# Approximate values from a learned model for materials that may not exist (not calculations)

Task: estimate the ML-r2SCAN result for a film of crystalline CrNb on alumina (remark: a learned potential made the glass).
Answer: unrelaxed work of separation 3.2 J/m^2

Task: estimate the ML-r2SCAN result for a film of crystalline Mo3ZrC4 on alumina, with 7 O/nm² at the interface (remark: a learned potential made the glass).
Answer: unrelaxed work of separation 2.0 J/m^2

Q: What does ML-r2SCAN give for a film of crystalline Hf3WC4 on alumina (remark: a learned potential made the glass)?
A: The unrelaxed work of separation is 1.5 J/m^2.

Task: estimate the ML-r2SCAN result for Ir3Tc on amorphous Al2O3 (remark: a learned potential made the glass).
Answer: unrelaxed work of separation 1.7 J/m^2